ML estimates (not calculations).

ML-r²SCAN+rVV10 with HSE06 band edges run on BaMgTe2 (I4/mcm), interstitial Mg, in the growth that favours it most (remark: further charges may be stable) finished: energy of defect formation with the Fermi level at the gap centre = 0.71 eV
ML-r²SCAN+rVV10 run on melt-quenched amorphous 54.7In2O3–34Ga2O3–11.3ZnO (mol%) (remark: a learned potential made the glass) finished: Young's modulus = 110 GPa
ML-r2SCAN meta-GGA run on KCuSn2 (Cmcm) finished: estimated E_gap = 0.00 eV
ML-r²SCAN+rVV10 run on Ba4Y8Mg2AgPt3 (P1) finished: E_form = -0.44 eV/atom
ML-r2SCAN meta-GGA run on zirconium-nickel-copper glass (68 at.% Zr, 16 at.% Ni and 16 at.% Cu) (remark: a learned potential made the glass; the modulus is about 15% above a fully relaxed glass's) finished: Young's modulus = 71 GPa
ML-r2SCAN meta-GGA run on ReSi on diamond(001) finished: interface energy per unit area = 4.04 J m-2
ML-r2SCAN meta-GGA run on Mg4Al8Ge3Ru2W (P1) finished: modulus of rigidity (G) = 63 GPa
ML-r2SCAN meta-GGA run on crystalline Mo3Bi gate electrode on amorphous Al2O3 (remark: a learned potential made the glass; this method failed a lab check) finished: effective metal work function = 4.18 eV
ML-r2SCAN meta-GGA run on BaMgGeO4 (P63) finished: incompressibility = 71 GPa
ML-r2SCAN meta-GGA run on RuCPt (F-43m) finished: E_form = 0.23 eV/atom
ML-r²SCAN+rVV10 run on Sr3SnCl8 (strontium tin chloride) (I4/mmm), (103) face finished: ionisation energy = 6.60 eV
ML-r²SCAN with hybrid band edges run on amorphous B0.6Ta0.4O1.9/InGaAs2 interface (remark: a learned potential made the glass; this method failed a lab check) finished: conduction band offset (barrier for electrons) = 2.46 eV